Estimates for ideal, clean interfaces

## Cmcm FeAl6(001) on Pm-3m Ni3Ge(110)
ML-predicted r²SCAN+rVV10 results
work of separation: 4.5 J/m²

## NiSb (10-11) grown on Ru (10-10)
ML-predicted r²SCAN+rVV10 results
work of separation: 3.3 J/m²

## SnO₂ (101)–Cd (0001) interface
ML-predicted r²SCAN+rVV10 results
remark: this method failed a lab check: a work of adhesion's change between two substrates
work of separation: 1.2 J/m²

## Ti₂AlN (0001) grown on InS (101)
ML-predicted r²SCAN+rVV10 results
remark: this method failed a lab check: work of separation
work of separation: 3.4 J/m²

## Bi (01-12) grown on trigonal SiO₂ (10-10)
ML-predicted r²SCAN+rVV10 results
remark: this method failed a lab check: work of separation
work of separation: 1.2 J/m²

## ScRh₃ (110) grown on monoclinic MoO₂ (10-1)
ML-predicted r²SCAN+rVV10 results
work of separation: 2.4 J/m²

## BaCl₂ (001) grown on TlErS₂ (0001)
ML-predicted r²SCAN+rVV10 results
work of separation: 0.2 J/m²

## P4/nmm ZrS(001) on Pca21 CoAsS(010)
ML-predicted r²SCAN+rVV10 results
remark: this method failed a lab check: work of separation
work of separation: 0.7 J/m²

## VB (010) grown on CrO₂ (100)
ML-predicted r²SCAN+rVV10 results
work of separation: 3.8 J/m²

## NiSi (011) grown on monoclinic BiVO₄ (110)
ML-predicted r²SCAN+rVV10 results
remark: this method failed a lab check: work of separation
work of separation: 1.3 J/m²

## Co₂MnSn (111) grown on BaPd (010)
ML-predicted r²SCAN+rVV10 results
work of separation: 2 J/m²

## ScVO₄ (101) grown on NaF (100)
ML-predicted r²SCAN+rVV10 results
work of separation: 0.8 J/m²

## V₂AlC (0001) grown on Zn (0001)
ML-predicted r²SCAN+rVV10 results
work of separation: 3.3 J/m²

## Zr₅Si₃ (0001) grown on NiSi₂ (111)
ML-predicted r²SCAN+rVV10 results
work of separation: 3.4 J/m²

## Mo₂GaC (0001) grown on SrMg₂As₂ (0001)
ML-predicted r²SCAN+rVV10 results
remark: this method failed a lab check: work of separation
work of separation: 2.1 J/m²

## FeCo (110) grown on ZrRh₃ (100)
ML-predicted r²SCAN+rVV10 results
work of separation: 4.2 J/m²

## ZrB₁₂ (111) grown on Y₂BiO₂ (001)
ML-predicted r²SCAN+rVV10 results
work of separation: 3.9 J/m²

## R-3m NaInS2(10-14) on P42/nmc HfO2(001)
ML-predicted r²SCAN+rVV10 results
work of separation: 0.6 J/m²

## Cu(001) on Mo-ended MoB2(0001) (rhombohedral MoB2 structure)
ML-predicted r²SCAN+rVV10 results
remark: this method has passed no lab check, and failed one on pairs that react
work of separation: 4.2 J/m²

## Pd₂Si (0001) grown on Sn (100)
ML-predicted r²SCAN+rVV10 results
work of separation: 2.1 J/m²

## Gd₃GaO₆ (110) grown on rhombohedral LaAlO₃ (01-12)
ML-predicted r²SCAN+rVV10 results
work of separation: 1.8 J/m²

## Im-3m Ir3Ge7(100) on Cmcm InBr(010)
ML-predicted r²SCAN+rVV10 results
remark: this method failed a lab check: work of separation
work of separation: 0.8 J/m²

## Ta₂C (01-11) grown on Ni₃S₂ (10-11)
ML-predicted r²SCAN+rVV10 results
work of separation: 2.7 J/m²

## Sn (100) grown on Ca₂ZnN₂ (110)
ML-predicted r²SCAN+rVV10 results
remark: this method failed a lab check: work of separation
work of separation: 1.1 J/m²